To the reader: each result here is what a machine-learned model estimates the named functional would give, not a calculation or measurement. Some random noise has been added.

The surrogate HSE06 functional places the pair dissociation energy (energy needed to split the neutral pair into isolated neutral defects) for one Pt atom in an interstitial position directly beside one Ti atom in an interstitial position in wurtzite GaN at 2.2 eV.
According to surrogate HSE06, the binding energy (drop in energy from two distant neutral defects to one neutral pair) for a defect pair in SiGe with the Nb-on-Si substitution next to the Ba-on-Ge substitution equals 3.3 eV.
For reference, the surrogate HSE06 defect-pair binding energy (all species neutral, positive for attraction) for Sn on the B sublattice directly beside W at an interstitial site in bulk hexagonal BN is 1.9 eV.
With exchange and correlation described by surrogate r2SCAN+rVV10, the relaxed separation work (lower of the values for leaving the impurity on the film or on the substrate) for Ba(110) on Ni2Si(100) (Co2Si structure) with 7.7 atoms/nm² of Cl trapped beneath the film (remark: this method has passed no lab check, and failed one on pairs that react) is 1.97 J/m2.
Entry for one Li atom in an interstitial position and Ag occupying one Si site on neighbouring sites in SiGe, ordered as zinc blende (the real alloy is random) (remark: all defects neutral): surrogate HSE06 defect-pair binding energy = 1.5 eV.
With surrogate r2SCAN, the interface segregation energy (referenced to the dopant inside the semiconductor, negative if the best interface site attracts it) for Ga at a site normally held by Si at the plane of contact between Hf5Ge3 and Si(111) (remark: an idealized interface) is -0.71 eV.
The surrogate HSE06 data give the neutral-state binding energy for a pair of adjacent defects in In0.5Ga0.5As, with In and Ga in alternate (001) planes (the real alloy is mostly random) comprising Cl at an interstitial site and Cd on the In sublattice as 0.4 eV.
The table lists the surrogate r2SCAN segregation energy (final minus initial energy as the dopant leaves the semiconductor interior for the best interface site) for Al at a site normally held by Si where WGe2 (MoSi2 type) meets Si(001) (remark: an idealized interface) as -1.04 eV.
For a system consisting of TiGe2 on SiGe(001) with substitutional As at the interface (remark: an idealized interface), the surrogate r2SCAN dopant segregation energy (best interface site relative to the semiconductor interior, negative if the interface is preferred) is about -0.39 eV.
The predicted relaxed work of adhesion for Ag(001) in contact with Ti-ended Ti5Si3(0001) (Mn5Si3 structure) across an interface containing C at a dose of 1.0e15 cm^-2 (remark: not checked against measurements), using surrogate r2SCAN, is 1.0 J/m².
The predicted defect-pair binding energy for a complex of Be at a site normally held by Ge and Pt on the Ge sublattice at nearest-neighbour separation in rutile GeO2 (remark: all defects neutral), using surrogate HSE06, is about 0.93 eV.
Within the surrogate r2SCAN approximation, the dopant segregation energy (best interface site relative to the semiconductor interior, negative if the interface is preferred) for a single O interstitial at the interface between Gd3Si5 (AlB2 type with ordered vacancies) and SiGe(110) (remark: an idealized interface) takes the value -2.8 eV.
For reference, the surrogate HSE06 binding energy (drop in energy from two distant neutral defects to one neutral pair) for Zn on a host lattice site with the Sn-on-Si substitution as its nearest neighbour in Si is 0.5 eV.
For Pb(111) on Al-ended 211 MAX-type Ti2AlC(0001) with 0.86 ML of N trapped beneath the film (remark: this method has passed no lab check, and failed one on pairs that react), surrogate r2SCAN+rVV10 gives the work of separation as about 0.6 J/m².
Estimated binding energy for the first-neighbour pair formed by the Au_Hf substitutional defect and the Cu-on-Hf substitution in monoclinic HfO2 (remark: all defects neutral) (surrogate HSE06): about 0.6 eV.
The surrogate HSE06 data give the defect-defect binding energy for the Se monovacancy directly beside the Mo interstitial in bulk 2H-WSe2 (remark: all defects neutral) as about 3.0 eV.
